Rough figures, taken from calculations and perturbed at random

- monoclinic HfO2 [P21/c], substitutional La impurity at the Hf site next to an O vacancy defect: approximate HSE06 hybrid DFT Eb (La_Hf (q = -1) + Vac_O (q = -1) → (La_Hf-Vac_O) (q = -2), isolated defects minus complex) 0.11 eV
- diamond cubic Si [Fd-3m], Se on Si's site next to Se on Si's site: approximate HSE06 hybrid DFT Eb (EF = Ev + Eg/2, isolated defects minus complex) 1.75 eV
- monoclinic ZrO2 [P21/c], Mg on Zr's site next to Si on Zr's site: approximate HSE06 hybrid DFT Eb (Mg_Zr (q = -2) + Si_Zr (q = 0) → (Mg_Zr-Si_Zr) (q = -2), isolated defects minus complex) 0.28 eV
- wurtzite AlN [P63mc], Sc on Al's site next to Ti on Al's site: approximate HSE06 hybrid DFT Eb (neutral pair from neutral constituents, isolated defects minus complex) 0.21 eV
- HfZrO4 [Pc], substitutional La impurity at the Zr site next to a substitutional Sr impurity at the Hf site, compositionally ordered alloy: approximate HSE06 hybrid DFT Eb (La_Zr (q = 0) + Sr_Hf (q = 0) → (La_Zr-Sr_Hf) (q = 0), isolated defects minus complex) 0.7 eV
- 4H-SiC, substitutional vanadium impurity at the Si site next to interstitial H: approximate HSE06 hybrid DFT Eb (vanadium_Si (q = 0) + H_i (q = +1) → (vanadium_Si-H_i) (q = +1), isolated defects minus complex) 1.45 eV
- wurtzite GaN [P63mc], As on N's site next to C on N's site: approximate HSE06 hybrid DFT Eb (As_N (q = +1) + C_N (q = +1) + h⁺ → (As_N-C_N) (q = +3), isolated defects minus complex) 1.76 eV
- corundum (Al2O3), substitutional Hf impurity at the Al site next to a substitutional Hf impurity at the Al site: approximate HSE06 hybrid DFT Eb (neutral pair from neutral constituents, isolated defects minus complex) 1.36 eV
- alpha-quartz SiO2, substitutional Mg impurity at the Si site next to a substitutional Mg impurity at the Si site: approximate HSE06 hybrid DFT (remark: Mg_Si–Mg_Si can rearrange into a lower defect) Eb (Mg_Si (q = -1) + Mg_Si (q = -1) → (Mg_Si-Mg_Si) (q = -2), isolated defects minus complex) 1.19 eV
- zincblende InP, substitutional S impurity at the P site next to interstitial H: approximate HSE06 hybrid DFT Eb (n-type limit, EF = Ec, isolated defects minus complex) 0.88 eV